CuMg2Sc [#123] by ML-DFT (r2SCAN) → bulk modulus 60 GPa
Co5AlO8 [R-3m] by ML-r2SCAN+U → bulk modulus 216 GPa